# Approximate values from a learned model for real and hypothetical materials (not first-principles results)

[ML-r2SCAN+rVV10] C10H15Cl2B3Zn in P-1, No. 2: effective mass of electrons = 3.7 m₀
[ML-r2SCAN+rVV10] SiSb in C2/m: effective mass of electrons = 0.30 m₀
[ML-r2SCAN+rVV10] Li4AgBr5 in P3m1, No. 156: effective mass of electrons = 0.47 m₀
[ML-r2SCAN+rVV10] YBeSBrCl2 in P21, No. 4: effective mass of electrons = 2.9 m₀
[ML-r2SCAN+rVV10] RbGdCdTe3 in Imma, No. 74: effective mass of electrons = 1.63 m₀
[ML-r2SCAN+rVV10] C9H15NO7Se in P4mm, No. 99: effective mass of electrons = 3.9 m₀
[ML-r²SCAN] MgAl2SiAs4 in I-42m: effective mass of electrons = 0.35 m₀
[ML-r2SCAN+rVV10] Zr3I2Br4 in P3m1, No. 156: effective mass of electrons = 0.82 m₀
[ML-r²SCAN] LiZn4AsP2 in R-3m, No. 166: effective mass of electrons = 0.260 m₀
[ML-r2SCAN+rVV10] Li4BaV2O8 in Ibam: effective mass of electrons = 7.5 m₀
[ML-r²SCAN] Ca4ZnO5 in P2/m, No. 10: effective mass of electrons = 0.44 m₀
[ML-r²SCAN] La3MgCoS7 in Imma, No. 74: effective mass of electrons = 1.66 m₀
[ML-r²SCAN] NaTeO2Cl in P21/m: effective mass of electrons = 0.94 m₀
[ML-r2SCAN+rVV10] ordered Ba0.5Sr0.5Na2SeO in Pnma, No. 62: effective mass of electrons = 0.36 m₀
[ML-r²SCAN] ordered CsMo1.5W0.5AuO8 in P2, No. 3: effective mass of electrons = 8.0 m₀
[ML-r²SCAN] Na2Se2O8 in P-1, No. 2: effective mass of electrons = 3.9 m₀